film of Cs2S3(110) on Ca3WO6(10-1) by ML-r2SCAN+rVV10 with HSE06 band edges -> valence offset (film less substrate) 2.1 eV
K3ZnB5O10 (P21/c) by ML-hybrid DFT (HSE06) -> electronic permittivity 2.3
monoclinic Al2CaSr2N4 (C2/c) by ML-r2SCAN and HSE06 -> electronic permittivity 4.8
orthorhombic Tc6CrGe5 (Cmmm), (010) facet by ML-DFT (r2SCAN) -> surface energy 1.5 J/m²